Mo5Co7 (C2/m, no. 12) was studied in ML-DFT-r2SCAN, where its interband contribution to ε_2 at 2 eV equals 36.2.

Ni5W7 (C2/m, no. 12) was studied in ML-DFT-r2SCAN, where its interband contribution to ε_2 at 2 eV equals 29.1.

Within ML-DFT-r2SCAN, Pd5N7 (P-4m2, no. 115) is found to have an interband contribution to ε_2 at 2 eV of 16.1.

Ga5Pt5Ba2 (Amm2, no. 38) was studied in ML-DFT-r2SCAN, where its interband contribution to ε_2 at 2 eV equals 14.7.

Within ML-DFT-r2SCAN, Y4InAg3BPd2 (P4/mmm, no. 123) is found to have an interband contribution to ε_2 at 2 eV of 12.2.

Within ML-DFT-r2SCAN, Zn2Rh4La3 (C2/m, no. 12) is found to have an interband contribution to ε_2 at 2 eV of 22.0.

Pd15Sn2CuMnY3 (P6mm, no. 183) was studied in ML-DFT-r2SCAN, where its interband contribution to ε_2 at 2 eV equals 20.9.

Within ML-DFT-r2SCAN, SnAu2CaTe (P2_1/c, no. 14) is found to have an interband contribution to ε_2 at 2 eV of 17.4.

Within ML-r²SCAN+rVV10, In2SbTe3 (Immm, no. 71) is found to have an interband contribution to ε_2 at 2 eV of 29.7.

Within ML-DFT-r2SCAN, Sn3SrCa (Cmmm, no. 65) is found to have an interband contribution to ε_2 at 2 eV of 17.0.

Within ML-DFT-r2SCAN, Mn5Cu5La2 (Pmmm, no. 47) is found to have an interband contribution to ε_2 at 2 eV of 16.9.

Al15Y2Sr7 (Fd-3m, no. 227) was studied in ML-DFT-r2SCAN, where its interband contribution to ε_2 at 2 eV equals 19.2.

Zn5CuCa2 (Cmcm, no. 63) was studied in ML-DFT-r2SCAN, where its interband contribution to ε_2 at 2 eV equals 13.1.

TaNb14Fe (Cmmm) was studied in ML-DFT-r2SCAN, where its interband contribution to ε_2 at 2 eV equals 21.4.

Within ML-DFT-r2SCAN, La2FeAu (P4/mmm) is found to have an interband contribution to ε_2 at 2 eV of 18.5.

Within ML-DFT-r2SCAN, PdRh2CoSc4 (P6_422, no. 181) is found to have an interband contribution to ε_2 at 2 eV of 12.7.

TiMgFeSb (F-43m) was studied in ML-DFT-r2SCAN, where its interband contribution to ε_2 at 2 eV equals 17.9.

Within ML-DFT-r2SCAN, Zn3V2Pd2 (C2/m, no. 12) is found to have an interband contribution to ε_2 at 2 eV of 25.6.

Pt9Mn2Ti (P4/mmm, no. 123) was studied in ML-DFT-r2SCAN, where its interband contribution to ε_2 at 2 eV equals 36.3.

IrIn2Ba (P2/m, no. 10) was studied in ML-DFT-r2SCAN, where its interband contribution to ε_2 at 2 eV equals 13.4.

CoCaSi2 (Pbcm, no. 57) was studied in ML-DFT-r2SCAN, where its interband contribution to ε_2 at 2 eV equals 14.9.

Pd5Cu7 (C2/m) was studied in ML-DFT-r2SCAN, where its interband contribution to ε_2 at 2 eV equals 16.3.

Sc8Pt3Mg3 (Immm, no. 71) was studied in ML-DFT-r2SCAN, where its interband contribution to ε_2 at 2 eV equals 15.6.

Pb15Pt9Zn5Al3 (Pmmm, no. 47) was studied in ML-DFT-r2SCAN, where its interband contribution to ε_2 at 2 eV equals 24.4.

Within ML-DFT-r2SCAN, Y3Ca5O8 (R-3m, no. 166) is found to have an interband contribution to ε_2 at 2 eV of 0.518.

Within ML-r²SCAN+rVV10, CdDySb2As2 (P2_1, no. 4) is found to have an interband contribution to ε_2 at 2 eV of 15.7.

Pt2RuNi9InLa (P4/nmm, no. 129) was studied in ML-DFT-r2SCAN, where its interband contribution to ε_2 at 2 eV equals 22.9.

Within ML-DFT-r2SCAN, Al4Ca (Imma, no. 74) is found to have an interband contribution to ε_2 at 2 eV of 32.6.

Zn3CoCaBa (Fmmm, no. 69) was studied in ML-DFT-r2SCAN, where its interband contribution to ε_2 at 2 eV equals 14.4.

Within ML-DFT-r2SCAN, GaFe8Ge (P4/m, no. 83) is found to have an interband contribution to ε_2 at 2 eV of 18.7.

Within ML-DFT-r2SCAN, LuNiGe3 (Cmmm) is found to have an interband contribution to ε_2 at 2 eV of 23.8.

Within ML-r²SCAN+rVV10, ZnPdBaSb2 (P4/nmm, no. 129) is found to have an interband contribution to ε_2 at 2 eV of 10.7.